Surrogate-model predictions

In(110) deposited on PrMg$_{2}$(111) by ML-r2SCAN+rVV10 -> work per unit area to separate the interface into two free surfaces 2.04 J/m^2
Ba$_{2}$Nb$_{5}$O$_{9}$(001) deposited on Ge(111) by ML-r2SCAN+rVV10 (remark: this method failed a lab check: work of separation) -> work per unit area to separate the interface into two free surfaces 1.42 J/m^2
Mo$_{2}$N(100) deposited on Nb(110) by ML-r2SCAN+rVV10 -> work per unit area to separate the interface into two free surfaces 4.37 J/m^2
Pm-3n V3Ge(110) on P4mm PbTiO3(100) by ML-r2SCAN+rVV10 (remark: this method failed a lab check: work of separation) -> work per unit area to separate the interface into two free surfaces 3.28 J/m^2
TaIr$_{3}$(110) deposited on ZnAl$_{2}$O$_{4}$(110) by ML-r2SCAN+rVV10 (remark: this method failed a lab check: work of separation) -> work per unit area to separate the interface into two free surfaces 2.45 J/m^2
Nb$_{5}$Ge$_{3}$(110) deposited on InTe(110) by ML-r2SCAN+rVV10 -> work per unit area to separate the interface into two free surfaces 2.29 J/m^2
TaNi$_{2}$(001) deposited on BaTiF$_{6}$(11$\bar{2}$0) by ML-r2SCAN+rVV10 (remark: this method failed a lab check: work of separation) -> work per unit area to separate the interface into two free surfaces 0.64 J/m^2
NbRu(101) deposited on MgO(100) by ML-r2SCAN+rVV10 (remark: this method failed a lab check: work of separation) -> work per unit area to separate the interface into two free surfaces 1.63 J/m^2